* Ni with Mn in solid solution (500 K): ML-r²SCAN Gibbs energy of GB segregation -0.22 eV
* Ru with Li in solid solution (550 K): ML-r²SCAN Gibbs energy of GB segregation -0.51 eV